Surrogate-model predictions (not calculations).

compound & space group & system & functional & remark & result \\
\hline
Mg5TeSe4 & I-4m2 & - & ML-DFT-HSE06 & - & estimated band-gap energy 2.84 eV \\
R-3m Sb2Te2Se(0001) on P42/n Ag4SiO4(101) & - & - & ML-r2SCAN+rVV10 with HSE06 band edges & - & valence band offset ΔE$_{v}$ (positive if lower in Ag$_{4}$SiO$_{4}$) 0.63 eV \\
Sb(0001) on Sr-ended SrSnO3(010) (orthorhombic perovskite structure) & - & - & ML-r2SCAN+rVV10 with HSE06 band edges & - & Schottky barrier to the conduction band 1.47 eV \\
Na2CoF4 & P4122 & (110) surface & ML-r2SCAN+U & - & surface energy 0.52 J/m² \\
amorphous Si47Al42Y11 oxynitride with 40% N & - & - & ML-r2SCAN+rVV10 & a learned potential made the glass & mass density (ρ) 3.25 g/cc \\
Cd (0001) on MoB (110) & - & - & ML-r2SCAN+rVV10 & this method failed a lab check & ideal work of separation 1.78 J/m² \\
VLi$_{2}$KS$_{4}$ & Ama2, orthorhombic & - & ML-r2SCAN+rVV10 & - & formation energy from the elements -1.32 eV atom⁻¹ \\
TaRb$_{3}$F$_{8}$ & P6$_{3}$mc, hexagonal & N substituting for Ta (N$_{\mathrm{Ta}}$) & ML-DFT-HSE06 & further charges may be stable & E(0/−) - E$_{VBM}$ 3.32 eV \\